Surrogate-model predictions.

Q: What does ML-r²SCAN+rVV10 give for amorphous 56.2Ta2O5–43.8GeO2 (mol%) (remark: a learned potential made the glass)?
A: The tensile modulus is 83 GPa.

Q: What does ML-r²SCAN+rVV10 give for a-P34Ge47Te19 (remark: a learned potential made the glass)?
A: The tensile modulus is 46.6 GPa.

Task: estimate the ML-r²SCAN+rVV10 result for amorphous 29.5GeO2–29.5TiO2–13.6Ta2O5–27.3HfO2 (mol%) (remark: a learned potential made the glass).
Answer: tensile modulus 95 GPa

Q: What does ML-r²SCAN+rVV10 give for a-H33Zr38Si29 (2.020 g/cm3) (remark: a learned potential made the glass)?
A: The tensile modulus is 111 GPa.

Task: estimate the ML-r²SCAN+rVV10 result for amorphous Ga56Zn44 oxide (remark: a learned potential made the glass).
Answer: tensile modulus 99 GPa

Q: What does ML-r²SCAN+rVV10 give for amorphous 56.4ZrO2–10.5Ta2O5–19.9MgO–13.3SiO2 (mol%) (remark: a learned potential made the glass)?
A: The tensile modulus is 119 GPa.

Q: What does ML-r²SCAN+rVV10 give for a-Ga30Si11Se33S26 (remark: a learned potential made the glass)?
A: The tensile modulus is 33.8 GPa.

Task: estimate the ML-r²SCAN+rVV10 result for amorphous Si57B43 oxynitride with 50% N (remark: a learned potential made the glass).
Answer: tensile modulus 116 GPa

Q: What does ML-r²SCAN+rVV10 give for amorphous 82.5SnO2–14.4CaO–3.1Al2O3 (mol%) (remark: a learned potential made the glass)?
A: The tensile modulus is 120 GPa.

Task: estimate the ML-r²SCAN+rVV10 result for a-Si0.88Mg0.08B0.04O1.629N0.181 (remark: a learned potential made the glass).
Answer: tensile modulus 81 GPa

Q: What does ML-r²SCAN+rVV10 give for a-Si50Se42S8 (remark: a learned potential made the glass)?
A: The tensile modulus is 31.1 GPa.

Task: estimate the ML-r²SCAN+rVV10 result for amorphous Ge16P6Se78 (remark: a learned potential made the glass).
Answer: tensile modulus 13.1 GPa